Learned estimates of DFT results for real and hypothetical materials (not first-principles results).

When a dilute Ge solute in W in Im-3m is calculated with ML-r2SCAN, the heat of solution from its element is 1.20 eV.

When dilute-limit Fe incorporation in body-centered tetragonal In is calculated with ML-r2SCAN, the heat of solution from its element is 1.42 eV.

When dilute-limit Nb incorporation in fcc Sn is calculated with ML-r2SCAN, the heat of solution from its element is 1.76 eV.

When a dilute Y solute in Ta in Im-3m is calculated with ML-r2SCAN, the heat of solution from its element is 2.10 eV.

When a dilute substitutional boron dopant (B(Be)) in Be in P63/mmc is calculated with ML-r2SCAN+rVV10, the heat of solution from its element is 0.42 eV.

When dilute-limit P incorporation in α-Cr is calculated with ML-r2SCAN, the heat of solution from its element is -0.10 eV.

When dilute-limit Sr incorporation in Ti in P63/mmc is calculated with ML-r2SCAN, the heat of solution from its element is 3.34 eV.

We ran ML-r2SCAN on dilute-limit Sr incorporation in face-centered cubic Pt and found that its heat of solution from its element is -0.43 eV.